Estimated by a model fitted to DFT

According to estimated r2SCAN+rVV10, α-Ta (100) grown on tetragonal TiAl₃ (112) has a work of separation (WoS) of 3.48 J/m^2.
According to estimated r2SCAN+rVV10, rhombohedral RbHoSe₂ (101̄4) grown on cubic InP (110) has a work of separation (WoS) of 0.57 J/m^2.
According to estimated r2SCAN+rVV10, tetragonal NbPd₃ (112) grown on cubic TiRu (111) has a work of separation (WoS) of 4.05 J/m^2.
At the estimated r2SCAN+rVV10 level, orthorhombic TiSi (001) grown on hexagonal WS₂ (0001) (remark: this method failed a lab check: work of separation) shows a work of separation (WoS) of 0.57 J/m^2.
According to estimated r2SCAN+rVV10, tetragonal Sr₂Nb₅O₉ (001) grown on cubic PbTe (100) (remark: this method failed a lab check: work of separation) has a work of separation (WoS) of 0.77 J/m^2.
At the estimated r2SCAN+rVV10 level, hexagonal Tc (101̄0) grown on TaN (101̄0) [P6̄m2] shows a work of separation (WoS) of 3.06 J/m^2.
According to estimated r2SCAN+rVV10, hexagonal C (0001) grown on chalcopyrite CuAlTe₂ (110) (remark: this method failed a lab check: work of separation) has a work of separation (WoS) of 0.27 J/m^2.
According to estimated r2SCAN+rVV10, monoclinic HfO₂ (111̄) grown on wurtzite CuI (101̄0) has a work of separation (WoS) of 0.46 J/m^2.
According to estimated r2SCAN+rVV10, Fe2P-type Pd₂Si (112̄1) grown on cubic GaSb (110) (remark: this method failed a lab check: work of separation) has a work of separation (WoS) of 1.32 J/m^2.
At the estimated r2SCAN+rVV10 level, I4/mcm Zr2Si(001) on P21/m Ta2Se3(10-1) shows a work of separation (WoS) of 2.13 J/m^2.
At the estimated r2SCAN+rVV10 level, hexagonal LiPd (0001) grown on cubic Laves phase MgCu₂ (110) shows a work of separation (WoS) of 2.9 J/m^2.
At the estimated r2SCAN+rVV10 level, hexagonal Mo₂GaC (101̄2) grown on TiO₂ (100) [P4₂/mnm] (remark: this method failed a lab check: work of separation) shows a work of separation (WoS) of 1.5 J/m^2.
According to estimated r2SCAN+rVV10, orthorhombic Rb₂P₃ (111) grown on hexagonal CdS (101̄0) has a work of separation (WoS) of 0.58 J/m^2.
According to estimated r2SCAN+rVV10, Ti-terminated PbTiO₃ (100) (tetragonal perovskite type) with a TiAl (101) overlayer (remark: this method failed a lab check: a work of adhesion's change between two substrates) has an interfacial cleavage energy of 2.16 J/m^2.
At the estimated r2SCAN+rVV10 level, rhombohedral PdCoO₂ (0001) grown on cubic antiperovskite Ca₃PN (110) (remark: this method failed a lab check: work of separation) shows a work of separation (WoS) of 3.01 J/m^2.
At the estimated r2SCAN+rVV10 level, cubic Cu₃Au (110) grown on B2 NdZn (110) shows a work of separation (WoS) of 2.84 J/m^2.
At the estimated r2SCAN+rVV10 level, cubic YMg (111) grown on cubic C (111) (remark: this method failed a lab check: work of separation) shows a work of separation (WoS) of 4.42 J/m^2.
At the estimated r2SCAN+rVV10 level, body-centered cubic Na (110) grown on orthorhombic RuGa₂ (001) (remark: this method failed a lab check: work of separation) shows a work of separation (WoS) of 1.51 J/m^2.
At the estimated r2SCAN+rVV10 level, Fm-3m Al(110) on P63/mmc MnSb(10-11) shows a work of separation (WoS) of 1.95 J/m^2.
According to estimated r2SCAN+rVV10, cubic RuAl (100) grown on defect chalcopyrite ZnIn₂Se₄ (001) (remark: this method failed a lab check: work of separation) has a work of separation (WoS) of 3.14 J/m^2.
At the estimated r2SCAN+rVV10 level, orthorhombic perovskite YScO₃ (100) grown on orthorhombic RuSb₂ (110) shows a work of separation (WoS) of 0.68 J/m^2.
At the estimated r2SCAN+rVV10 level, tetragonal VNi₃ (001) grown on TiSi₂ (001) [Cmcm] shows a work of separation (WoS) of 4.32 J/m^2.
According to estimated r2SCAN+rVV10, full-Heusler Co₂MnAl (110) grown on D8m W₅Si₃ (110) has a work of separation (WoS) of 4.37 J/m^2.
At the estimated r2SCAN+rVV10 level, CuAu(101) on B-ended W2B(001) (CuAl2 structure) (remark: this method has passed no lab check, and failed one on pairs that react) shows an interfacial cleavage energy of 3.07 J/m^2.
According to estimated r2SCAN+rVV10, P63/mcm Zr5Si3(10-10) on P3121 GaPO4(10-12) (remark: this method failed a lab check: work of separation) has a work of separation (WoS) of 2.85 J/m^2.
At the estimated r2SCAN+rVV10 level, tetragonal TaP (103) grown on trigonal Sb₂Te (0001) shows a work of separation (WoS) of 0.83 J/m^2.
According to estimated r2SCAN+rVV10, Pm-3m HoHg(100) on Fm-3m SrF2(111) (remark: this method failed a lab check: work of separation) has a work of separation (WoS) of 0.81 J/m^2.
At the estimated r2SCAN+rVV10 level, P63/mmc MnTe(0001) on F-43m InP(110) shows a work of separation (WoS) of 0.42 J/m^2.
At the estimated r2SCAN+rVV10 level, hexagonal MgB₂ (101̄1) grown on pyrite-type PdAs₂ (111) shows a work of separation (WoS) of 2.16 J/m^2.
According to estimated r2SCAN+rVV10, PbWO₄ (001) (scheelite type) with an Al₃Sc (111) overlayer (remark: this method failed a lab check: a work of adhesion's change between two substrates) has an interfacial cleavage energy of 1.09 J/m^2.
At the estimated r2SCAN+rVV10 level, rhombohedral RbTmS₂ (101̄4) grown on antifluorite K₂Te (110) shows a work of separation (WoS) of 0.37 J/m^2.
According to estimated r2SCAN+rVV10, hexagonal Tb (0001) grown on orthorhombic YF₃ (010) (remark: this method failed a lab check: work of separation) has a work of separation (WoS) of 0.9 J/m^2.